Surrogate-model predictions

ML-HSE06 run on Hf0.5Zr0.5O2 in hafnia's polar orthorhombic form, with Hf and Zr in alternate (001) planes, 1NN complex of Be at an interstitial site with substitutional Be on the Zr site (remark: shallow levels aren't counted) finished: thermodynamic charge transition level (+3/+2) from the valence band = 0.41 eV
estimated HSE06 run on diamond, Al_C-Re_C pair (remark: shallow levels aren't counted) finished: (0/-1) level measured from the valence band maximum = 5.1 eV
surrogate HSE06 run on theta-Al2O3, Be_Al-Si_Al pair finished: neutral binding energy = 5.75 eV
surrogate HSE06 run on cubic Y2O3 [Ia-3], Si-on-Y substitution directly beside Ni at an interstitial site (remark: shallow levels aren't counted) finished: transition level above valence band (-2/-3) = 5.47 eV
surrogate HSE06 run on monoclinic ZrO2, one K atom in an interstitial position and Y substituting for Zr on neighbouring sites (remark: shallow levels aren't counted) finished: transition level above valence band (+1/0) = 0.35 eV
surrogate HSE06 run on zinc-blende GaP [F-43m], Cl on P's site next to a vacancy of Ga finished: binding energy of the pair in charge state +1 = 2.16 eV
ML-estimated HSE06 run on β-Ga2O3, magnesium on the gallium site paired with a beryllium atom at an interstitial site finished: binding energy associated with Mg_Ga(-1) + Be_i(+2) → Mg_Ga–Be_i(+1) = 1.16 eV
estimated HSE06 run on α-quartz SiO2, Al_Si-Ca_Si complex (remark: shallow levels aren't counted) finished: transition level below conduction band (-1/-2) = 4.26 eV